{"formula": "monoclinic CaLa8Co4", "sg": "C2/m", "xc": "ML-r²SCAN", "predicted bandgap energy [eV]": 0.00}